A fitted model's guesses for materials that may not exist:

* Cu<sub>3</sub>Fe<sub>2</sub>O<sub>6</sub> in Im-3m, (2 1 1) surface plane: ML-r2SCAN+U surface energy 1.13 J/m²
* Cu<sub>2</sub>OSe<sub>2</sub> in Pmmm, (0 1 1) surface plane: ML-r2SCAN+rVV10 surface energy 0.38 J/m²